orthorhombic Ga2CaO4 in Pnma, Ca_i diffusion, ion charge: 2, path: the easiest; ML-HSE06 on a learned potential's paths; activation barrier for hopping 1.9 eV
orthorhombic Ni9Co in Fmmm, Ni vacancy hopping, path: the easiest; ML-r2SCAN on a learned potential's paths; activation barrier for hopping 1.2 eV
cubic CdSe in F-43m, Cd_i diffusion, ion charge: 2, path: the easiest; ML-HSE06 on a learned potential's paths; activation barrier for hopping 0.5 eV
SiPt in P4/mmm, Si migration by the interstitial mechanism, path: the easiest; ML-r2SCAN on a learned potential's paths; activation barrier for hopping 0.5 eV
monoclinic BaSi2O5 in C2/m, Ba vacancy hopping, ion charge: 2, path: the easiest; ML-HSE06 on a learned potential's paths; activation barrier for hopping 1.7 eV
Y4Ag3F18 in I-43m, F migration by the interstitial mechanism, charge: -1, path: the easiest; ML-r2SCAN on a learned potential's paths; activation barrier for hopping 0.5 eV
orthorhombic LiH2F3 in Pnma, F vacancy hopping, ion charge: 1, path: the easiest; ML-HSE06 on a learned potential's paths; activation barrier for hopping 0.3 eV
orthorhombic Cu3Sr2O5 in Cmmm, Sr vacancy hopping, ion charge: 2, path: the easiest; ML-r2SCAN on a learned potential's paths; activation barrier for hopping 2.7 eV
PbNb2O6 in P-31m, Pb migration by the interstitial mechanism, charge: 2, path: the easiest; ML-HSE06 on a learned potential's paths; activation barrier for hopping 0.7 eV
hexagonal Nb3CuSe6 in P6_3/mcm, Se_i diffusion, path: the easiest; ML-HSE06 on a learned potential's paths; activation barrier for hopping 0.5 eV
hexagonal ZnO in P6_3mc, Zn_i diffusion, ion charge: 2, path: the easiest; ML-HSE06 on a learned potential's paths; activation barrier for hopping 0.3 eV
tetragonal AlNiCo2C in P4/mmm, C vacancy hopping, path: the easiest; ML-r2SCAN on a learned potential's paths; activation barrier for hopping 2.1 eV
hexagonal GaInZn4Te7 in P6_3/mmc, Zn vacancy hopping, ion charge: 2, path: the easiest; ML-r2SCAN on a learned potential's paths; activation barrier for hopping 1.0 eV
CuAl5Se8 in P-42m, Cu migration by the vacancy mechanism, charge: 2, path: the easiest; ML-HSE06 on a learned potential's paths; activation barrier for hopping 1.0 eV
orthorhombic Ba2B2O5 in Ima2, Ba vacancy hopping, ion charge: 2, path: the easiest; ML-r2SCAN on a learned potential's paths; activation barrier for hopping 1.1 eV
hexagonal ErCsSe2 in P6_3/mmc, Se vacancy hopping, ion charge: -2, path: the easiest; ML-HSE06 on a learned potential's paths; activation barrier for hopping 1.3 eV